Estimates for ideal, clean interfaces

Task: estimate the ML-predicted r2SCAN+rVV10 result for cubic Fe(110) grown on hexagonal Zr(0001).
Answer: interfacial work of separation 4.44 J/m²

Task: estimate the ML-predicted r2SCAN+rVV10 result for monoclinic Ni₃Sn₄(100) grown on trigonal HfS₂(0001) (remark: this method failed a lab check: work of separation).
Answer: interfacial work of separation 1.2 J/m²

Q: What does ML-predicted r2SCAN+rVV10 give for cubic SrMnO₃(100) grown on cubic Cu₃VSe₄(100)?
A: The interfacial work of separation is 1.22 J/m².

Task: estimate the ML-predicted r2SCAN+rVV10 result for cubic Ti₃AlN(100) grown on rhombohedral Ba₂BiSbO₆(011̄2) (remark: this method failed a lab check: work of separation).
Answer: interfacial work of separation 1.32 J/m²

Task: estimate the ML-predicted r2SCAN+rVV10 result for cubic LaNi₂(100) grown on cubic Nb₃Te(110).
Answer: interfacial work of separation 3.67 J/m²

Q: What does ML-predicted r2SCAN+rVV10 give for hexagonal GaN(0001)A grown on rhombohedral MgPSe₃(0001)?
A: The interfacial work of separation is 1.14 J/m².

Task: estimate the ML-predicted r2SCAN+rVV10 result for trigonal CaMg₂Bi₂(0001) grown on tetragonal CoF₂(101).
Answer: interfacial work of separation 0.88 J/m²

Q: What does ML-predicted r2SCAN+rVV10 give for hexagonal Ru₂B₃(101̄0) grown on trigonal Ta₂C(101̄0)?
A: The interfacial work of separation is 6.32 J/m².

Task: estimate the ML-predicted r2SCAN+rVV10 result for Fm-3m Ni(100) on Cmcm SrSn(010).
Answer: interfacial work of separation 1.86 J/m²

Q: What does ML-predicted r2SCAN+rVV10 give for cubic Pt(110) grown on tetragonal Mo₅Ge₃(110)?
A: The interfacial work of separation is 4.47 J/m².

Task: estimate the ML-predicted r2SCAN+rVV10 result for orthorhombic CrB₄(100) grown on orthorhombic ScSi(001).
Answer: interfacial work of separation 3.71 J/m²

Q: What does ML-predicted r2SCAN+rVV10 give for hexagonal Ta₅N₆(101̄0) grown on hexagonal Ti₂AlN(0001)?
A: The interfacial work of separation is 4.6 J/m².

Q: What does ML-predicted r2SCAN+rVV10 give for an Ag(001) coating on Li₂O(111) (remark: this method failed a lab check: a work of adhesion's change between two substrates)?
A: The interfacial work of separation is 0.67 J/m².

Task: estimate the ML-predicted r2SCAN+rVV10 result for cubic HoTl(111) grown on hexagonal GaN(101̄0) (remark: this method failed a lab check: work of separation).
Answer: interfacial work of separation 2.23 J/m²

Task: estimate the ML-predicted r2SCAN+rVV10 result for I4/mmm SnF4(001) on R-3m NaLuS2(10-14).
Answer: interfacial work of separation 0.65 J/m²

Q: What does ML-predicted r2SCAN+rVV10 give for Fm-3m AgBr(100) on C2/c SrGa4O7(110)?
A: The interfacial work of separation is 0.79 J/m².

Q: What does ML-predicted r2SCAN+rVV10 give for Pnnm CrB4(101) on I4/mmm NbPd3(001)?
A: The interfacial work of separation is 4.63 J/m².

Q: What does ML-predicted r2SCAN+rVV10 give for cubic NbN(100) grown on tetragonal Sr₄P₂O(001) (remark: this method failed a lab check: work of separation)?
A: The interfacial work of separation is 0.88 J/m².

Task: estimate the ML-predicted r2SCAN+rVV10 result for hexagonal Hf(101̄0) grown on cubic TiRe(110).
Answer: interfacial work of separation 4.56 J/m²

Task: estimate the ML-predicted r2SCAN+rVV10 result for rhombohedral CdCl₂(0001) grown on orthorhombic SrY₂O₄(001).
Answer: interfacial work of separation 0.59 J/m²

Task: estimate the ML-predicted r2SCAN+rVV10 result for tetragonal BaTiO₃(210) grown on tetragonal AlInAs₂(100) [zincblende (110)].
Answer: interfacial work of separation 1.05 J/m²

Task: estimate the ML-predicted r2SCAN+rVV10 result for cubic ZrRh₃(111) grown on hexagonal Ta₂AlC(0001).
Answer: interfacial work of separation 5.59 J/m²

Task: estimate the ML-predicted r2SCAN+rVV10 result for I4/mcm TiSb2(101) on Fm-3m PbTe(110) (remark: this method failed a lab check: work of separation).
Answer: interfacial work of separation 0.91 J/m²

Q: What does ML-predicted r2SCAN+rVV10 give for tetragonal Gd₂BiO₂(101) grown on hexagonal TaB₂(101̄1)?
A: The interfacial work of separation is 1.5 J/m².